Learned estimates of DFT results for materials that may not exist.

| Compound | Theory | Remark | Result |
|---|---|---|---|
| non-crystalline SiSrON (35.5 at.% Si, 7.3 at.% Sr, 15.5 at.% O and 41.8 at.% N) | ML-DFT-r2SCAN | a learned potential made the glass | static dielectric constant 9.1 |
| Fm-3m KCl(100) on I4/mmm Rb2HgO2(110) | ML-r2SCAN+rVV10 | this method failed a lab check | ideal work of separation 0.29 J m⁻² |